At the ML-r2SCAN+rVV10 with HSE06 band edges level, the cubic Si (110)/cubic CdS (110) heterojunction shows a VBM of the film relative to the substrate of 1.68 eV.

At the ML-r2SCAN+rVV10 with HSE06 band edges level, the α-Li₂O (111)/orthorhombic Sr₂Ge (001) heterojunction shows a VBM of the film relative to the substrate of -3.78 eV.